Machine-learning estimates for known or invented materials

We ran ML-r2SCAN with HSE06 band edges on MoAl5 deposited on Ga2AsP (001) (remark: this method failed a lab check) and found that its Φ_Bn is 0.94 eV.

When RhPb deposited on silicon (001), with interfacial O is calculated with ML-r2SCAN with HSE06 band edges (remark: this method failed a lab check), the Φ_Bn is 0.64 eV.

When scandium dodecaboride deposited on silicon (110) is calculated with ML-r2SCAN with HSE06 band edges (remark: this method failed a lab check), the Φ_Bn is 0.45 eV.

We ran ML-r2SCAN with HSE06 band edges on copper deposited on germanium (001) (remark: this method failed a lab check) and found that its Φ_Bn is 0.55 eV.

We ran ML-r2SCAN with HSE06 band edges on ScNi2 deposited on aluminum nitride (000-1) (remark: this method failed a lab check) and found that its Φ_Bn is 1.49 eV.

When Ta2Se on 4H-SiC(0001) is calculated with ML-r2SCAN with HSE06 band edges (remark: this method failed a lab check), the Φ_Bn is 0.76 eV.

When ZrZn on SiGe(110) is calculated with ML-r2SCAN with HSE06 band edges (remark: this method failed a lab check), the Φ_Bn is 0.53 eV.

We ran ML-r2SCAN with HSE06 band edges on BaSi6 deposited on 6H-SiC (000-1) (remark: this method failed a lab check) and found that its Φ_Bn is 1.28 eV.

When HfGa2 deposited on c-BN (110) is calculated with ML-r2SCAN with HSE06 band edges (remark: this method failed a lab check), the Φ_Bn is 2.98 eV.

We ran ML-r2SCAN with HSE06 band edges on Er5Si3 deposited on germanium (111) (remark: this method failed a lab check; 4f levels left out) and found that its Φ_Bn is 0.39 eV.

We ran ML-r2SCAN with HSE06 band edges on osmium diboride deposited on silicon (001) (remark: this method failed a lab check) and found that its Φ_Bn is 0.55 eV.

We ran ML-r2SCAN with HSE06 band edges on pentatitanium trisilicide deposited on gallium nitride (0001) (remark: this method failed a lab check) and found that its Φ_Bn is 0.25 eV.